Predictions of a model fitted to DFT (not simulated directly):

When TiNbN2 (space group #194) is calculated with ML-r2SCAN, the tensile modulus is 436 GPa.
We ran ML-r2SCAN+U on Y6Fe4O15 (space group #1) and found that its tensile modulus is 180 GPa.